Task: estimate the ML-r²SCAN+rVV10 result for the (100) surface of monoclinic GeTa2O6 (C2/c).
Answer: ionization energy 6.14 eV

Task: estimate the ML-r²SCAN+rVV10 result for a dilute solid solution of lanthanum in rhombohedral Bi (R-3m).
Answer: heat of solution from its element -1.31 eV

Task: estimate the ML-DFT-r2SCAN result for crystalline Mn3Pt on top of a-ZrO2 (remark: a learned potential made the glass).
Answer: unrelaxed work of separation 2.52 J/m²

Q: What does ML-DFT-r2SCAN give for the (100) surface of HfPdCu (I4mm)?
A: The surface energy is 2.18 J/m².

Task: estimate the ML-r²SCAN+rVV10 result for an orthorhombic YF3(101)/tetragonal AgAlS2(101) junction (remark: this method failed a lab check).
Answer: work of separation 0.91 J/m²

Task: estimate the ML-r²SCAN+rVV10 with HSE06 band edges result for O on As's site in MgGeAsP (I212121) (remark: further charges may be stable).
Answer: transition level above valence band (0/-1) 0.85 eV

Q: What does ML-DFT-r2SCAN give for the (10-2) surface of monoclinic BaTi5O11 (P21/c)?
A: The ionization energy is 7.06 eV.

Q: What does ML-DFT-HSE06 give for Cu2MnRh4P3 (R3c)?
A: The predicted band gap is 0.00 eV.